Predictions of a model fitted to DFT

At the ML-r2SCAN+rVV10 with HSE06 band edges level, a P2/c InNbO$_{4}$(010)/C2/c BiO$_{2}$(100) stack shows a conduction band step from BiO$_{2}$ to InNbO$_{4}$ of 2.02 eV.
At the ML-r2SCAN+rVV10 with HSE06 band edges level, a F$\bar{4}$3m ScNiBi(110)/Pbam Pb$_{3}$O$_{4}$(100) stack shows a conduction band step from Pb$_{3}$O$_{4}$ to ScNiBi of 0.12 eV.
According to ML-r2SCAN+rVV10 with HSE06 band edges, an I4/mmm XeF$_{2}$(101)/P4$_{2}$/nmc HfO$_{2}$(001) stack has a conduction band step from HfO$_{2}$ to XeF$_{2}$ of -2.77 eV.
At the ML-r2SCAN+rVV10 with HSE06 band edges level, a Fm$\bar{3}$m K$_{2}$Te(111)/F$\bar{4}$3m BP(110) stack shows a conduction band step from BP to K$_{2}$Te of 1.63 eV.
According to ML-r2SCAN+rVV10 with HSE06 band edges, Pnma YF3(010) on Fm-3m KBr(100) has a conduction band step from KBr to YF$_{3}$ of 1.34 eV.
According to ML-r2SCAN+rVV10 with HSE06 band edges, Pmc21 AlGaN2(010) [wurtzite (10-10)] on P63/mmc WSe2(0001) has a conduction band step from WSe$_{2}$ to AlGaN$_{2}$ of 1.51 eV.
According to ML-r2SCAN+rVV10 with HSE06 band edges, a P4mm BaTiO$_{3}$(100)/Pmc2$_{1}$ ScAlN$_{2}$(110) [wurtzite (10-10)] stack has a conduction band step from ScAlN$_{2}$ to BaTiO$_{3}$ of -2.24 eV.
At the ML-r2SCAN+rVV10 with HSE06 band edges level, Pnna BiNbO4(100) on R-3m RbSmSe2(10-14) (remark: 4f levels left out) shows a conduction band step from RbSmSe$_{2}$ to BiNbO$_{4}$ of -0.54 eV.
According to ML-r2SCAN+rVV10 with HSE06 band edges, I-42d MgGeAs2(001) on R3m CsGeI3(11-20), fit 2 has a conduction band step from CsGeI$_{3}$ to MgGeAs$_{2}$ of 0.25 eV.
According to ML-r2SCAN+rVV10 with HSE06 band edges, C2/m As2Te3(001) on P-3m1 BaMg2As2(0001) has a conduction band step from BaMg$_{2}$As$_{2}$ to As$_{2}$Te$_{3}$ of -0.88 eV.
According to ML-r2SCAN+rVV10 with HSE06 band edges, a F$\bar{4}$3m InP(110)/I$\bar{4}$2d CuInS$_{2}$(110) stack has a conduction band step from CuInS$_{2}$ to InP of 0.20 eV.
At the ML-r2SCAN+rVV10 with HSE06 band edges level, R-3c Cr2O3(01-12) on F-43m SiGe(110), fit 2 shows a conduction band step from SiGe to Cr$_{2}$O$_{3}$ of 0.74 eV.
At the ML-r2SCAN+rVV10 with HSE06 band edges level, a Cmce LaOS(110)/F$\bar{4}$3m ZnSe(111)A stack shows a conduction band step from ZnSe to LaOS of 0.89 eV.
According to ML-r2SCAN+rVV10 with HSE06 band edges, a P2$_{1}$/c Mg$_{3}$P$_{2}$O$_{8}$(011)/P$\bar{4}$m2 AlInP$_{2}$(100) [zincblende (110)] stack has a conduction band step from AlInP$_{2}$ to Mg$_{3}$P$_{2}$O$_{8}$ of 1.60 eV.
At the ML-r2SCAN+rVV10 with HSE06 band edges level, a F$\bar{4}$3m BAs(110)/F$\bar{4}$3m ScNiBi(110) stack shows a conduction band step from ScNiBi to BAs of 1.03 eV.
According to ML-r2SCAN+rVV10 with HSE06 band edges, I4/mmm SnF4(001) on P63/mmc InSe(0001) has a conduction band step from InSe to SnF$_{4}$ of -1.03 eV.